Task: estimate the ML-r²SCAN result for Hf10Nb5C4N8 (space group P2/c).
Answer: formation energy -1.4 eV per atom

Task: estimate the ML-r2SCAN+rVV10 with HSE06 band edges result for an Ag(100) contact to single-layer MoTe₂ (remark: this method failed a lab check).
Answer: electron barrier 0.5 eV

Q: What does ML-r²SCAN give for a neutral Mn vacancy defect (Vac_Mn) in manganese aluminum germanide (space group I4mm, tetragonal) (manganese chemical potential at its upper limit)?
A: The formation energy is 1.2 eV.

Q: What does an ML model of a dielectric-dependent hybrid + SOC give for the NaSbO₃/KTa₀.₇₅Nb₀.₂₅O₃ interface grown on SrTiO₃(001) (remark: this method failed a lab check)?
A: The electron barrier from the first layer into the second is 0.8 eV.

Task: estimate the ML-HSE06 result for Mn on H's site in C24H28N2 (space group P-1) (remark: further charges may be stable).
Answer: transition level above valence band (0/-1) 3.2 eV

Q: What does ML-r2SCAN+rVV10 give for AgCeBaSe₃ (space group Cmcm, orthorhombic)?
A: The electron effective mass is 2.1 electron masses.

Task: estimate the ML-r2SCAN+rVV10 result for amorphous B83N11H6 at 2.547 g/cm³ (remark: a learned potential made the glass).
Answer: formation energy 0.0 eV/atom

Task: estimate the ML-r2SCAN+rVV10 with HSE06 band edges result for Mo(110) on WO₃(001) (monoclinic tungsten trioxide type).
Answer: electron barrier 0.1 eV